Estimates for ideal, clean interfaces

Q: What does ML-estimated r²SCAN+rVV10 give for Fm-3m Co2FeAl(100) on an Im-3m Na(110) substrate?
A: The interface separation energy is 1.32 J m-2.

Task: estimate the ML-estimated r²SCAN+rVV10 result for P21/m Nb2Se3(10-1) on Fm-3m Rh(111).
Answer: interface separation energy 1.81 J m-2

Task: estimate the ML-estimated r²SCAN+rVV10 result for P63/mmc Sr(10-11) on R-3m RbTbS2(10-14) (remark: this method failed a lab check: work of separation).
Answer: interface separation energy 0.89 J m-2

Q: What does ML-estimated r²SCAN+rVV10 give for C40-structured NbSi2(11−21) covered by Zr(0001) (remark: this method has passed no lab check, and failed one on pairs that react)?
A: The work of interfacial separation per unit area is 4.22 J m-2.

Q: What does ML-estimated r²SCAN+rVV10 give for Im-3m Cs(111) on a Fm-3m VN(100) substrate?
A: The interface separation energy is 0.49 J m-2.

Q: What does ML-estimated r²SCAN+rVV10 give for Pnma SrZnO2(101) on R-3m CuInO2(01-12)?
A: The interface separation energy is 1.48 J m-2.

Q: What does ML-estimated r²SCAN+rVV10 give for I4/mmm TaNi2(001) on an I-42d AgInSe2(110) substrate (remark: this method failed a lab check: work of separation)?
A: The interface separation energy is 2.17 J m-2.

Task: estimate the ML-estimated r²SCAN+rVV10 result for P63/mmc Cr2AlC(0001) on a Cmcm FeAl6(001) substrate.
Answer: interface separation energy 4.58 J m-2

Task: estimate the ML-estimated r²SCAN+rVV10 result for P63/mmc Ti2AlN(0001) on Fm-3m Na2S(111) (remark: this method failed a lab check: work of separation).
Answer: interface separation energy 0.67 J m-2

Q: What does ML-estimated r²SCAN+rVV10 give for R-3m B13C2(01-12) on a Pnna SnWO4(010) substrate (remark: this method failed a lab check: work of separation)?
A: The interface separation energy is 2.34 J m-2.

Q: What does ML-estimated r²SCAN+rVV10 give for Pnma HfSi(001) on Fm-3m InTe(111)?
A: The interface separation energy is 1.35 J m-2.

Q: What does ML-estimated r²SCAN+rVV10 give for Pm-3m NiAl(110) on a R-3 Mo3Te4(10-11) substrate?
A: The interface separation energy is 1.07 J m-2.